Formula  Space group  System  Functional  Remark  Result
CaScGa₂  Cmmm, #65  -  ML-DFT-r2SCAN  -  formation energy from the elements -0.6 eV per atom
interface between Ga (010) and BaF₂ (110)  -  -  ML-r2SCAN+rVV10  this method failed a lab check  interfacial work of separation 0.3 J/m²
CeNi₂Cu₂Ca (111) surface  Cmmm, #65  -  ML-RPBE  -  RPBE adsorption energy of H -0.7 eV
Cr₂VSi  P6₂22, #180  -  ML-DFT-r2SCAN  -  predicted band gap 0.0 eV
Ni3Cu2  C2/m  -  ML-DFT-r2SCAN  -  electrical resistivity at 300 K 3.8 μΩ·cm
AlGaSb (68.75% Al)/InAsP (56.25% P) heterostructure, (001) orientation, at the in-plane lattice constant of InAs  -  -  ML-HSE06 + SOC  this method failed a lab check  conduction band discontinuity ΔEc (positive if higher in InAs₀.₄₃₇₅P₀.₅₆₂₅) -1.1 eV
GdSi/AlN (0001̄) contact  -  -  ML-DFT-r2SCAN  -  interface energy 1.8 J/m²
Cu₂O (110)/Sr₂Nb₂O₇ (010) junction  -  -  ML-r2SCAN+rVV10 with HSE06 band edges  -  valence band discontinuity ΔEv (positive if higher in Cu₂O) 3.0 eV
Sr₂AlO₃F  P4/nmm, #129  -  ML-DFT-r2SCAN  -  formation energy from the elements -3.4 eV per atom
Sm5Ge3C  P63/mcm  -  ML-DFT-r2SCAN  -  compression modulus 69 GPa
C14H17N3  P-1  -  ML-r2SCAN+rVV10  -  electron effective mass 5 mₑ
Ba₃LuRu₂Ta₂O₁₂  Pn3̄m, #224  Vac_O⁰, at the O-rich extreme  ML-DFT-r2SCAN  -  ΔEf 5.2 eV